{"compound": "amorphous As–Sb–B–Se (13 at.% As, 26 at.% Sb, 14 at.% B and 47 at.% Se)", "method": "ML-r²SCAN+rVV10", "remark": "a learned potential made the glass", "formation energy [eV/atom]": -0.16}
{"compound": "amorphous Si0.545N0.455:H (23 at.% H, mass density 2.355 g cm⁻³)", "method": "ML-r²SCAN+rVV10", "remark": "a learned potential made the glass", "formation energy [eV/atom]": -0.60}
{"compound": "amorphous Ti72Si15Ta7Y6 oxide", "method": "ML-r²SCAN+rVV10", "remark": "a learned potential made the glass", "formation energy [eV/atom]": -3.26}
{"compound": "amorphous Ge19Sb8As7Se66", "method": "ML-r²SCAN+rVV10", "remark": "a learned potential made the glass", "formation energy [eV/atom]": -0.16}
{"compound": "amorphous Ge–Te–S (9 at.% Ge, 38 at.% Te and 53 at.% S)", "method": "ML-r²SCAN+rVV10", "remark": "a learned potential made the glass", "formation energy [eV/atom]": 0.03}
{"compound": "amorphous hafnium tantalum scandium silicon oxide (Ta/(Hf+Ta+Sc+Si) = 0.35, Sc/(Hf+Ta+Sc+Si) = 0.15, Si/(Hf+Ta+Sc+Si) = 0.15)", "method": "ML-r²SCAN+rVV10", "remark": "a learned potential made the glass", "formation energy [eV/atom]": -3.35}
{"compound": "amorphous Hf48La18Bi19In15 oxide", "method": "ML-r²SCAN+rVV10", "remark": "a learned potential made the glass", "formation energy [eV/atom]": -3.09}
{"compound": "amorphous Si81Ga19 oxide", "method": "ML-r²SCAN+rVV10", "remark": "a learned potential made the glass", "formation energy [eV/atom]": -2.77}
{"compound": "amorphous SiLaON (25.1 at.% Si, 15.4 at.% La, 32.2 at.% O and 27.4 at.% N)", "method": "ML-r²SCAN+rVV10", "remark": "a learned potential made the glass", "formation energy [eV/atom]": -2.41}
{"compound": "amorphous Hf42Zr30Pd28 oxynitride with 60% N", "method": "ML-r²SCAN+rVV10", "remark": "a learned potential made the glass", "formation energy [eV/atom]": -2.08}
{"compound": "amorphous Sb20Ga40S40", "method": "ML-r²SCAN+rVV10", "remark": "a learned potential made the glass", "formation energy [eV/atom]": -0.44}
{"compound": "amorphous As–Sb–Te–Se (43 at.% As, 16 at.% Sb, 15 at.% Te and 26 at.% Se)", "method": "ML-r²SCAN+rVV10", "remark": "a learned potential made the glass", "formation energy [eV/atom]": 0.02}
{"compound": "amorphous Al24As29Te47", "method": "ML-r²SCAN+rVV10", "remark": "a learned potential made the glass", "formation energy [eV/atom]": -0.18}
{"compound": "amorphous Ba59B22La19 oxide", "method": "ML-r²SCAN+rVV10", "remark": "a learned potential made the glass", "formation energy [eV/atom]": -3.09}
{"compound": "W–Cu–Si glass (58 at.% W, 31 at.% Cu and 11 at.% Si)", "method": "ML-r2SCAN", "remark": "a learned potential made the glass", "formation energy [eV/atom]": 0.31}
{"compound": "amorphous Ge14Se59Te22S5", "method": "ML-r²SCAN+rVV10", "remark": "a learned potential made the glass", "formation energy [eV/atom]": -0.03}
{"compound": "amorphous yttrium lanthanum oxide (Y0.54La0.46O1.5)", "method": "ML-r²SCAN+rVV10", "remark": "a learned potential made the glass", "formation energy [eV/atom]": -3.73}
{"compound": "Fe–W–Si glass (84 at.% Fe, 6 at.% W and 10 at.% Si)", "method": "ML-r2SCAN", "remark": "a learned potential made the glass", "formation energy [eV/atom]": 0.09}
{"compound": "amorphous Ag–Ge–P–Se (20 at.% Ag, 8 at.% Ge, 13 at.% P and 59 at.% Se)", "method": "ML-r²SCAN+rVV10", "remark": "a learned potential made the glass", "formation energy [eV/atom]": -0.07}
{"compound": "amorphous tellurium silicon aluminum oxide (Si/(Te+Si+Al) = 0.35, Al/(Te+Si+Al) = 0.27)", "method": "ML-r²SCAN+rVV10", "remark": "a learned potential made the glass", "formation energy [eV/atom]": -2.27}
{"compound": "Hf–Si glass (64 at.% Hf and 36 at.% Si, mass density 2.462 g cm⁻³)", "method": "ML-r²SCAN+rVV10", "remark": "a learned potential made the glass", "formation energy [eV/atom]": -0.38}
{"compound": "amorphous HfAlON (32.1 at.% Hf, 2.4 at.% Al, 60.9 at.% O and 4.6 at.% N)", "method": "ML-r²SCAN+rVV10", "remark": "a learned potential made the glass", "formation energy [eV/atom]": -3.55}
{"compound": "amorphous Te59C29Y12 oxide", "method": "ML-r²SCAN+rVV10", "remark": "a learned potential made the glass", "formation energy [eV/atom]": -1.65}
{"compound": "amorphous Na–Sb–Se (30 at.% Na, 36 at.% Sb and 34 at.% Se)", "method": "ML-r²SCAN+rVV10", "remark": "a learned potential made the glass", "formation energy [eV/atom]": -0.42}